Surrogate-model predictions

Task: estimate the ML-estimated r²SCAN+rVV10 result for a film of cubic SrMg(100) on rhombohedral Y$_6$WO$_{12}$(11$\bar{2}$0) (remark: this method failed a lab check: work of separation).
Answer: interfacial work of separation 1.46 J/m^2

Task: estimate the ML-estimated r²SCAN+rVV10 result for a film of cubic YMg(110) on tetragonal Mo$_5$Ge$_3$(101).
Answer: interfacial work of separation 2.93 J/m^2

Task: estimate the ML-estimated r²SCAN+rVV10 result for a film of cubic ZrMo$_2$(100) on tetragonal CaWO$_4$(001) (remark: this method failed a lab check: work of separation).
Answer: interfacial work of separation 2.23 J/m^2

Task: estimate the ML-estimated r²SCAN+rVV10 result for Pm-3m TaIr3(100) on I41/a CaWO4(001) (remark: this method failed a lab check: work of separation).
Answer: interfacial work of separation 2.38 J/m^2

Q: What does ML-estimated r²SCAN+rVV10 give for a Zr(0001) coating on ZrO$_2$(001) (tetragonal zirconia type) (remark: this method failed a lab check: a work of adhesion's change between two substrates)?
A: The interfacial work of separation is 2.63 J/m^2.

Task: estimate the ML-estimated r²SCAN+rVV10 result for a film of cubic NbN(100) on rhombohedral TlBiTe$_2$(0001) (remark: this method failed a lab check: work of separation).
Answer: interfacial work of separation 0.55 J/m^2

Q: What does ML-estimated r²SCAN+rVV10 give for a film of orthorhombic Hf$_3$AlN(001) on orthorhombic ZrSi(001)?
A: The interfacial work of separation is 2.84 J/m^2.

Task: estimate the ML-estimated r²SCAN+rVV10 result for a film of orthorhombic Nb$_2$C(100) on tetragonal RuO$_2$(110).
Answer: interfacial work of separation 4.11 J/m^2

Q: What does ML-estimated r²SCAN+rVV10 give for Fm-3m Ag(100) on P-43m Cu3TaTe4(110) (remark: this method failed a lab check: work of separation)?
A: The interfacial work of separation is 0.84 J/m^2.

Task: estimate the ML-estimated r²SCAN+rVV10 result for a film of tetragonal Pt$_2$Si(100) on cubic PtAs$_2$(100) (remark: this method failed a lab check: work of separation).
Answer: interfacial work of separation 2.19 J/m^2

Q: What does ML-estimated r²SCAN+rVV10 give for a film of orthorhombic FeB(210) on tetragonal BaNb$_4$O$_6$(100)?
A: The interfacial work of separation is 3.31 J/m^2.

Q: What does ML-estimated r²SCAN+rVV10 give for a film of cubic SrZrO$_3$(110) on trigonal BaMg$_2$Bi$_2$(0001)?
A: The interfacial work of separation is 1.07 J/m^2.